Estimates, from a fitted model

Table. ML-estimated band gap E_g [eV].
RbCdHg0.6C3N3O2.4, 4.11
ZnTe0.62Mo0.38S4, 1.92
Ga2HfNa2S6, 2.84
MgSnSbP, 1.18
Hf2CN4, 3.29
Ga1.5Cu0.2S2.8, 2.50
Ag0.92Li0.08InSe2, 1.36
NaAg2SbS4, 2.20
V0.15InI2.85O9, 3.59
Eu0.5292Sr0.0108Ir4Sb12, 0.35
SiAs0.4P1.6, 1.48
KLaHgSe3, 2.41
Na4Zn(SiSe3)2, 2.86
SmHo0.2Gd0.8O3, 5.21
Rb2TiI2Cl4, 1.38
H2TiN2, 2.61
K2Tb2Ti3O10, 3.32
BaPd3S4, 0.99
Y0.09Al0.91N, 5.13
Sr3DyScO6, 5.02
Rb4.9K2.1Au5O2, 1.48
NiSiSe4H2, 1.63
Ca1.9Mn0.1GaTaO6, 3.78
BaTi0.31Zr0.69O3, 3.54
Rb4SnI6, 2.91
Ca3V4Cr3O16, 1.42
La5P2S9Cl3, 3.15
RbSrPS4, 3.89
MoOBr2 (No. 12), 1.41
CaTa2V2O11 (No. 8), 2.54
Gd3Bi3W6I2O32, 3.32
AgZn2InSe4, 1.42